Estimates for ideal, clean interfaces

estimated r²SCAN+rVV10 gives Pnma LaRhO3(001) on Fd-3m Co3O4(110) an ideal work of separation of 2.66 J m⁻². estimated r²SCAN+rVV10 predicts that SnWO4(010) on a KH(110) substrate has an ideal work of separation of 1.1 J m⁻².